## S4SnTl2Zr [C2/c]
ML-r²SCAN+rVV10 results
modulus of rigidity (G): 24.6 GPa